Machine-learning estimates, not calculations

Q: What does estimated r2SCAN+rVV10 give for V$_6$Si$_5$(110) on an Ir$_3$Si$_4$(100) substrate?
A: The work of separation per unit area is 3.7 J/m^2.